Estimates, from a fitted model

Columns: ML-estimated band gap [eV]; ML-estimated rigidity modulus [gigapascals]
Ba₂Co₀.₉₈Hg₀.₀₂WO₆, 2.5 63
VAgZr₀.₀₅P₁.₉₅S₆ [P2/c, no. 13], 1.0 14
TeH6BF4N3, 4.0 7.5
Al₀.₁₉In₀.₈₁As, 0.8 31
Ba₀.₉₂Ca₀.₀₈NbO₂N, 2.0 80
NbAg3S4, 2.4 12
LaAg₀.₉₂K₀.₀₈TeS, 1.8 24
TlNO₂, 2.5 9